Machine-learning estimates for materials that may not exist (not calculations).

- SrTiN2 in P4/nmm, Nb on the Ti site (NbTi): ML-HSE06 (remark: further charges may be stable) charge-state transition level (0/+) referenced to the VBM 2.02 eV
- a-Mn0.43Sb0.2Te0.16Se0.21: ML-r2SCAN+rVV10 (remark: a learned potential made the glass) density ρ 5.66 g/cm3
- GaO2H(100) [Pnma] grown on ScAlN2(110) [Pmc2_1] [wurtzite (10-10)]: ML-r2SCAN+rVV10 with HSE06 band edges valence band step from the substrate to the film -2.69 eV
- BaZnBiF7 in P-1: ML-HSE06 predicted bandgap 6.52 eV
- amorphous Al73Si18Ta9 oxide: ML-HSE06 (remark: a learned potential made the glass) predicted band gap E_g including band-tail states 5.27 eV
- AgPbRhF6 in P4_2nm: ML-r2SCAN and HSE06 high-frequency dielectric constant 2.97
- Fe3Ga2Al in Imma: ML-r²SCAN predicted bandgap 0.00 eV
- InGaAs (In content 37.5%)/ZnS0.6875Se0.0625Te0.25 interface on a (001) GaAs0.25Sb0.75 substrate: ML-HSE06 with spin–orbit coupling (remark: this method failed a lab check) conduction band step from the first layer to the second layer 0.66 eV
- Tb2LuMgSi4O13 in C2: ML-r²SCAN electron band mass 0.61 m₀
- iron rhodium (100) [Pm-3m] deposited on selenium(10-10) [P3_121]: ML-r2SCAN+rVV10 with HSE06 band edges (remark: this method failed a lab check) electron barrier height 1.16 eV
- Ge2TeS6 in Cc: ML-HSE06 high-frequency dielectric constant 5.98
- ordered Sr0.5Ca0.5Zr0.5Ti0.5O3 in F-43m: ML-r2SCANh ΔH_f -3.48 eV atom⁻¹
- AlSiS3 in Cmc21: ML-r²SCAN effective mass (holes) 1.39 m₀
- Y4ZrReB11 in P4mm: ML-r²SCAN Drude plasma frequency 2.24 eV
- Ba3Mg2CdZn3Sb6 in P2/m, (010) surface: ML-r²SCAN surface formation energy 0.51 J/m2
- amorphous SiO2/HfO2 with an oxide layer of 75% In and 25% W: ML-r²SCAN (remark: a learned potential made the glass; this method failed a lab check; the HfO2 is largely crystalline) V_th shift -0.166 V
- Ba3Ge2 in R-3: ML-r2SCAN+rVV10, from the Fermi surface mean plasma frequency 0.76 eV
- MgY2(P2S6)2 in C2: ML-r²SCAN (remark: without LO-TO splitting) highest Γ-point phonon frequency 615 1/cm
- a-Si-H (38 at.% H, balance Si, 2.146 g/cm3): ML-r²SCAN (remark: a learned potential made the glass) static dielectric constant 12.5
- BaLaAg2W2 in P-3m1: ML-r²SCAN ΔH_f 0.13 eV atom⁻¹
- BaAuSF in Cmme, N on the S site (NS), growth conditions giving the lowest defect formation energy: ML-r2SCAN with HSE06 band edges (remark: further charges may be stable) E_form (E_F at midgap) 3.77 eV
- Cs2MgGeTe4 in Fddd, Ge antisite on the Mg site (GeMg): ML-r2SCAN+rVV10 with HSE06 band edges (remark: further charges may be stable) charge-state transition level (−/0) referenced to the VBM 1.63 eV
- Zn2GaPN4 in I-4: ML-r²SCAN static k value 10.0
- C12H14BiF5N2 in P2_1/c: ML-r2SCAN+rVV10 electron band mass 4.4 m₀